We used a machine-learned model to estimate what the named method would give for every value below; these are not calculations or measurements. Some random noise has been added.

As for the (As$_\text{Si}$–Be$_\text{Ge}$) defect complex in zinc-blende SiGe (F$\bar{4}$3m, #216, chemically ordered alloy), the E$_{bind}$ for neutral defects (isolated defects minus complex) with ML-predicted HSE06 comes out at 1.9 eV.
Evaluating the pairing energy (neutral defects, positive means attraction) for the $\mathrm{As_{Si}}$–$\mathrm{Co_{Si}}$ center in zinc-blende Si$_{0.5}$Ge$_{0.5}$ (F$\bar{4}$3m, compositionally ordered alloy) with ML-predicted HSE06 gives about 1.7 eV.
Question: For the Fe_i defect held at a complex of one vacancy and four B on adjoining lattice sites in diamond cubic Si (Fd-3m) (remark: all defects neutral), what is the interstitial-to-cluster binding energy in ML-predicted HSE06? Answer: 2.3 eV.
In this work, the E_bind (positive means attraction) for neutral pair from neutral constituents for the Al_Ge–N_i pair in zincblende SiGe (F-43m, No. 216, ordered alloy) at the ML-predicted HSE06 level is 1.59 eV.
Checked the ML-predicted HSE06 pairing energy (isolated defects minus complex) for neutral defects for a beryllium substitutional adjacent to a beryllium substitutional in elemental silicon-I and got about 0.9 eV.
In this work, the binding energy Eb for neutral pair from neutral constituents (energy cost of separating the pair) for the (N_{Si}–O_{i}) defect complex in silicon (Si) at the ML-predicted HSE06 level is 0.86 eV.
[ML-predicted HSE06] The interstitial trapping energy (energy before capture minus energy after, neutral charge states throughout) for the defect in silicon made by adding an extra Mo atom between lattice sites to a vacant site bordered by four Se in substitutional positions is 0.43 eV.
System: a monovacancy with two N and two P substituted in its first shell in α-Ge; functional: ML-predicted HSE06; full dissociation energy (cost of separating the cluster into a vacancy and individual dopants, all neutral): about 6.44 eV.
If you need the E<sub>b</sub> for neutral defects (energy cost of separating the pair) for a complex of interstitial platinum and a strontium atom occupying a silicon lattice site (Pt<sub>i</sub>–Sr<sub>Si</sub>) in zinc-blende SiGe (alloy in an ordered configuration), ML-predicted HSE06 gives 2.3 eV.
According to ML-predicted HSE06, the E_b for neutral defects (isolated defects minus complex) for the Nb_Ge-Mn_i complex in zinc-blende Si0.5Ge0.5 (chemically ordered alloy) equals about 1.1 eV.
Within the ML-predicted HSE06 approximation, the cumulative binding energy for a complex of one vacancy and three B on adjoining lattice sites in α-germanium (remark: all defects neutral) takes the value about 0.0 eV.
Result for the Mn–Se complex (Mn_{i}–Se_{Ge}) in zincblende SiGe (ordered mixed crystal), ML-predicted HSE06 level, association energy (neutral defects, energy released on pairing): 1.2 eV.
Result for the Ba(Si)-As(Si) associate in diamond cubic silicon, ML-predicted HSE06 level, binding energy (positive if they attract) (between neutral defects): 2.0 eV.
As for a pair made of an yttrium dopant on a germanium site and an interstitial niobium atom in zinc-blende Si0.5Ge0.5 (ordered alloy), the binding energy (positive if they attract) (between neutral defects) with ML-predicted HSE06 comes out at about 2.0 eV.
[ML-predicted HSE06] The binding energy of the complex for neutral pair from neutral constituents (> 0 is attractive) for the Br_Ge-Sb_Ge complex in zinc blende Si₀.₅Ge₀.₅ (modeled as an ordered alloy) is 1.00 eV.
